Surrogate-model predictions

C [Fd-3m], Sc on C's site next to interstitial H
functional: estimated HSE06
binding energy ((Sc_C-H_i)^2- formed from Sc_C^- + H_i^-, > 0 is attractive): -0.76 eV

CuAu-type In0.5Ga0.5As, Ge-H pair (Ge_Ga–H_i), alloy with ordered site occupancy
functional: ML-HSE06
remark: shallow levels aren't counted
E_c − ε(0/2+): 0.19 eV

3C-silicon carbide, Pt-O pair (Pt_C–O_i)
functional: ML-predicted HSE06
remark: shallow levels aren't counted
acceptor ionization energy (-/0): 1.85 eV

anatase titanium dioxide [No. 141], Ca-Te pair (Ca_Ti–Te_O)
functional: surrogate HSE06
remark: shallow levels aren't counted
ε(2+/4+) − E_v: 1.66 eV

zinc telluride [No. 216], Fe-Re pair (Fe_Zn–Re_Zn)
functional: ML-HSE06
remark: shallow levels aren't counted
donor ionization energy (0/+): 1.1 eV

wurtzite gallium nitride [No. 186], N-vacancy pair (N_Ga–V_N)
functional: ML-HSE06
remark: shallow levels aren't counted
ε(2+/3+) − E_v: 0.38 eV

2H-aluminum nitride, N self-interstitial neighboring interstitial vanadium
functional: ML-predicted HSE06
binding energy ((N_i-vanadium_i)^2- formed from N_i^- + vanadium_i^-, > 0 is attractive): 2.52 eV

HfO2 [Pca21], W on Hf's site next to W on Hf's site
functional: surrogate HSE06
binding energy ((W_Hf-W_Hf)^4- formed from W_Hf^3- + W_Hf^-, > 0 is attractive): 0.34 eV

zinc-blende SiGe [F-43m], vacancy of Ge next to interstitial K, an ordered alloy
functional: surrogate HSE06
remark: shallow levels aren't counted
acceptor ionization energy (-/0): 0.35 eV

zinc-blende InP [F-43m], Cd on In's site next to interstitial Mn
functional: estimated HSE06
remark: shallow levels aren't counted
ε(0/+) − E_v: 0.86 eV

β-silicon nitride [No. 176], S-for-N substitution neighboring interstitial vanadium
functional: estimated HSE06
remark: shallow levels aren't counted
acceptor ionization energy (-/0): 4.4 eV

h-boron nitride [No. 194], Zr-Cl pair (Zr_B–Cl_i)
functional: estimated HSE06
remark: shallow levels aren't counted
ε(2-/-) − E_v: 5.19 eV